# ML estimates for materials that may not exist

At the ML-HSE06 level, SrIr<sub>2</sub>O<sub>6</sub> (strontium iridium oxide) (P-31m) shows an estimated smallest direct gap of 1.4 eV.

According to ML-HSE06, BiInO<sub>3</sub> (bismuth indium oxide) (Pbam) has an estimated smallest direct gap of 4.0 eV.